ML-r²SCAN+rVV10 predicts that R32 Ni3S2(10-11) on R-3c Ga2O3(0001) (remark: this method failed a lab check) has a work of separation of 0.8 J/m².
ML-r²SCAN+rVV10 predicts that the Os(0001) [P6$_{3}$/mmc]/HfS$_{3}$(001) [P2$_{1}$/m] interface (remark: this method failed a lab check) has a work of separation of 1.9 J/m².
ML-r²SCAN+rVV10 predicts that Fm-3m RbF(100) on P63/m Sr3AlN3(0001) (remark: this method failed a lab check) has a work of separation of 0.6 J/m².
ML-r²SCAN+rVV10 predicts that P3221 SiO2(10-10) on Cmcm BaPd(111) (remark: this method failed a lab check) has a work of separation of 2.5 J/m².
ML-r²SCAN+rVV10 predicts that P63/mmc RhTe(10-10) on Fdd2 TiP2S6(110) (remark: this method failed a lab check) has a work of separation of 0.2 J/m².
ML-r²SCAN+rVV10 gives the Ti$_{2}$AlC(0001) [P6$_{3}$/mmc]/ZrS$_{2}$(0001) [P-3m1] interface (remark: this method failed a lab check) a work of separation of 2.9 J/m².
ML-r²SCAN+rVV10 gives the TmN(100) [Fm-3m]/MgSiAs$_{2}$(001) [I-42d] interface (remark: this method failed a lab check) a work of separation of 1.0 J/m².
ML-r²SCAN+rVV10 gives the WN(0001) [P-6m2]/CuAlO$_{2}$(01-12) [R-3m] interface (remark: this method failed a lab check) a work of separation of 2.6 J/m².